All values below are estimates from a machine-learned model of what the named method would give, not calculations or measurements. Some random noise has been added.

Property: pairing energy (positive if bound) for neutral defects; system: Ti replacing Mo paired with a S interstitial in 2H-MoS$_{2}$ (P6$_{3}$/mmc, #194); ML-estimated hybrid DFT (HSE06) value: about 0.6 eV.
Our ML-estimated hybrid DFT (HSE06) estimate of the binding energy (positive = bound) for neutral pair from neutral constituents for a vacancy–lithium defect pair (V$_{\mathrm{Ge}}$–Li$_{\mathrm{i}}$) in rutile GeO$_{2}$ is 5.3 eV.
For Br on O's site next to Pd on Sn's site in rutile SnO2 (P42/mnm), the binding energy (positive if they attract) (between neutral defects) at the ML-estimated hybrid DFT (HSE06) level of theory is about 3.1 eV.
When a pair made of an interstitial Cu atom and Mg at a substitutional site (Cu<sub>i</sub>–Mg<sub>C</sub>) in cubic diamond (C) is treated with ML-estimated hybrid DFT (HSE06), the complex binding energy for neutral pair from neutral constituents (> 0 is attractive) is 8.0 eV.
In the case of O on N's site next to P on Al's site in wurtzite AlN (P63mc), the complex binding energy for neutral pair from neutral constituents (isolated defects minus complex) from ML-estimated hybrid DFT (HSE06) is -0.13 eV.
